# Values estimated by a neural network for known or invented materials

Calculations on a hexagonal MoS2(0001)/Ga2Te5(101) stack with ML-r2SCAN+rVV10 (remark: this method failed a lab check) yield a work of separation of 0.25 J/m².

Calculations on an YAg(100)/RbBr(100) stack, fit 2 with ML-r2SCAN+rVV10 (remark: this method failed a lab check) yield a work of separation of 0.39 J/m².

With ML-r2SCAN+rVV10, we obtain for a Mg(0001)/VH2(110) stack (remark: this method failed a lab check) a work of separation of 1.74 J/m².

With ML-r2SCAN+rVV10, we obtain for a TiO2(110) [P42/mnm]/BAs(111)A stack, fit 2 (remark: this method failed a lab check) a work of separation of 1.50 J/m².

Calculations on a Sr3SiO5(100)/BaSnO3(110) stack with ML-r2SCAN+rVV10 (remark: this method failed a lab check) yield a work of separation of 1.40 J/m².

With ML-r2SCAN+rVV10, we obtain for a PdSb2(100)/BaSnO3(100) stack (remark: this method failed a lab check) a work of separation of 0.93 J/m².

With ML-r2SCAN+rVV10, we obtain for P63/mmc Mg(10-11) on I4/mmm MoSi2(101) (remark: this method failed a lab check) a work of separation of 2.26 J/m².

With ML-r2SCAN+rVV10, we obtain for an In(110)/Ba3GeO(010) stack (remark: this method failed a lab check) a work of separation of 1.03 J/m².

Calculations on a Hf3Si2(110)/SrCaSi(001) stack with ML-r2SCAN+rVV10 (remark: this method failed a lab check) yield a work of separation of 2.13 J/m².

Calculations on Pnma PtSi(101) on I4/mmm NbPd3(001) with ML-r2SCAN+rVV10 (remark: this method failed a lab check) yield a work of separation of 3.96 J/m².

With ML-r2SCAN+rVV10, we obtain for a cubic ZnS(110)/MgGeO3(110) stack (remark: this method failed a lab check) a work of separation of 0.62 J/m².

Calculations on Fm-3m Al(110) on Pm-3m MgAg(110) with ML-r2SCAN+rVV10 (remark: this method failed a lab check) yield a work of separation of 1.77 J/m².

Calculations on a Th(111)/ZnTe(110) stack with ML-r2SCAN+rVV10 (remark: this method failed a lab check) yield a work of separation of 1.52 J/m².

With ML-r2SCAN+rVV10, we obtain for Pca21 CoAsS(010) on F-43m InP(110), fit 3 (remark: this method failed a lab check) a work of separation of 0.91 J/m².

With ML-r2SCAN+rVV10, we obtain for a NiAs(10-11)/NdZn(100) stack, fit 2 (remark: this method failed a lab check) a work of separation of 3.10 J/m².

With ML-r2SCAN+rVV10, we obtain for a BaPdS2(110)/TiO2(112) [I41/amd] stack (remark: this method failed a lab check) a work of separation of 0.48 J/m².